* Li₂Ru₃Se₅Sn₂Te₄ [P1]: ML-r2SCAN, averaged at 300 K, over all directions mean hole effective mass m_h* 1.47 mₑ
* C₁₀H₁₀NaF₆N₄BS [P2₁2₁2]: ML-r2SCAN+rVV10 hole effective mass 7.8 mₑ
* AsCu₉H₂O₂₀P₃ [P1̄]: ML-DFT (r2SCAN) hole effective mass 12.8 mₑ
* H₄In [C2/m]: ML-r2SCAN+rVV10 hole effective mass 1.04 mₑ
* ZnAu2F8 [P4/mcc]: ML-DFT (r2SCAN) hole effective mass 3.3 mₑ
* La3AlTiS7 [P63]: ML-r2SCAN+rVV10 hole effective mass 1.84 mₑ
* DyErO₁₂Se₂Y₂ [P1̄]: ML-r2SCAN+rVV10 hole effective mass 5.7 mₑ
* BO₃Yb [R3̄c]: ML-DFT (r2SCAN) hole effective mass 3.4 mₑ